Rough figures, taken from calculations and perturbed at random

[approximate HSE06] α-Al2O3, substitutional C on the O site with the C_O substitutional defect as its nearest neighbour (remark: C_O–C_O(+8) may not be converged; the host may rearrange around C_O–C_O(+8); C_O(+4) may not be converged; a level of C_O–C_O may be missing): association energy for C_O(+4) + C_O(+4) → C_O–C_O(+8) = -2.03 eV
[approximate HSE06] α-quartz GeO2 (P3121), empty O lattice site with a vacancy on the O sublattice as its nearest neighbour: binding energy when E_F lies at the conduction band's bottom = 0.17 eV
[approximate r2SCAN] MgO (Fm-3m), Pd interstitial, q = +2, rock-salt: migration barrier (in all three dimensions) = 1.21 eV
[approximate HSE06] cubic Y2O3 (Ia-3), first-neighbour pair formed by substitutional Zr on the Y site and a vacant Y site: energy gain upon Zr_Y(+1) + v_Y(-3) → Zr_Y–v_Y(-2) = 1.39 eV
[approximate HSE06] monoclinic ZrO2, substitutional Ga on the Zr site directly beside Ta substituting for Zr (remark: the host may rearrange around Ga_Zr–Ta_Zr(+2); the host may rearrange around Ga_Zr(+1)): binding energy for Ga_Zr(+1) + Ta_Zr(+1) → Ga_Zr–Ta_Zr(+2) = -0.06 eV
[approximate HSE06] quartz (SiO2) (P3221), nearest-neighbor pair of a Cu interstitial and C at a Si site (remark: C_Si–Cu_i(-3) can rearrange into a lower defect; the host may rearrange around C_Si–Cu_i(-3); some electrons of C_Si–Cu_i(-3) may be the host's own; C_Si–Cu_i(-3) may not be converged; C_Si–Cu_i can rearrange into a lower defect; some electrons of C_Si(-2) may be the host's own; the host may rearrange around C_Si(-2); the host may rearrange around Cu_i(-1)): binding energy (positive if they attract) (C_Si(-2) + Cu_i(-1) → C_Si–Cu_i(-3)) = 1.69 eV
[approximate r2SCAN] SiC (P63mc), interstitial Fe diffusion, 4H, charge 0, unpaired electrons: 2: migration enthalpy (within the (0 0 1) plane) = 2.05 eV
[approximate HSE06] hafnon (HfSiO4), single F atom replacing O adjacent to substitutional B on the Si site: 0/-2 transition level relative to the CBM (downward) = 0.26 eV
[approximate HSE06] cubic BN, vacant N site in the first coordination shell of Mg substituting for B (remark: v_N can rearrange into a lower defect): binding energy (positive if they attract) (between neutral defects) = 7.35 eV
[approximate r2SCAN] GaSb (F-43m), Ti hopping via vacancies, zinc-blende, on Ga's site, paired with a vacancy of Ga, charge -2: long-range migration barrier (in all three dimensions) = 1.21 eV
[approximate HSE06] diamond, complex of the C vacancy and interstitial H: binding energy (attraction positive) for v_C(0) + H_i(+1) → v_C–H_i(+1) = 5.4 eV
[approximate HSE06] monoclinic HfO2 (P21/c), nearest-neighbor pair of interstitial Li and Y at a Hf site: binding energy (positive if they attract) (Y_Hf(-1) + Li_i(+1) → Y_Hf–Li_i(0)) = 0.35 eV
[approximate HSE06] β-Ga2O3, Al on Ga's site next to Ca on Ga's site: 0/-1 transition level relative to the CBM (downward) = 3.37 eV
[approximate HSE06] zinc-blende GaAs (F-43m), missing arsenic atom beside gallium replacing an arsenic atom (remark: Ga_As–v_As can rearrange into a lower defect; v_As can rearrange into a lower defect): binding energy (positive if they attract) (Ga_As(-2) + v_As(+1) → Ga_As–v_As(-1)) = 1.4 eV
[approximate HSE06] hexagonal La2O3 (P-3m1), substitutional Hf on the La site with an empty La lattice site as its nearest neighbour: charge transition level (0/-2) below the conduction band minimum = 2.81 eV
[approximate r2SCAN] ZrSiO4 (I41/amd), migration of interstitial Ru, zircon-type, charge +1, unpaired electrons: 1 (remark: If the spin changes on the way, to 3 unpaired electrons, the barrier in r2SCAN could be as low as 1.00 eV; If the spin changes on the way, to 3 unpaired electrons, the barrier in HSE06 could be as low as 1.02 eV): migration enthalpy (at least along [0 0 1]) = 1.88 eV